These calculated values have been blurred a little, so none is exact

approximate HSE06 run on β-Ga2O3, complex of iron substituting for gallium and germanium replacing a gallium atom finished: binding energy for Fe_Ga(-1) + Ge_Ga(+1) → Fe_Ga–Ge_Ga(0) = 0.52 eV
approximate HSE06 run on θ-Al2O3, H interstitial as a nearest neighbour of one Si atom in place of a host Al atom finished: binding energy (positive if they attract) (Si_Al(+1) + H_i(+1) → Si_Al–H_i(+2)) = -0.32 eV
approximate HSE06 run on 4H-SiC in P63mc, one O atom in an interstitial position next to one Ga atom in place of a host Si atom finished: binding energy associated with Ga_Si(-1) + O_i(-2) → Ga_Si–O_i(-3) = -0.99 eV
approximate HSE06 run on monoclinic HfO2, complex of Nb replacing a Hf atom and an Y_Hf substitution finished: binding energy (positive if they attract) (Nb_Hf(+1) + Y_Hf(0) → Nb_Hf–Y_Hf(+1)) = 0.11 eV
approximate HSE06 run on wurtzite GaN, Be interstitial beside B substituting for Ga finished: association energy for B_Ga(0) + Be_i(+2) + 2 e⁻ → B_Ga–Be_i(0) = 1.86 eV
approximate HSE06 run on zinc-blende GaAs in F-43m, Be on Ga's site next to Cu on Ga's site finished: binding energy with the Fermi level at mid-gap = -0.24 eV
approximate HSE06 run on diamond cubic Si in Fd-3m, nearest-neighbor pair of a carbon interstitial and an aluminum atom occupying a silicon site (remark: Al_Si–C_i(+1) can rearrange into a lower defect; Al_Si–C_i can rearrange into a lower defect) finished: transition level below conduction band (+1/0) = 0.54 eV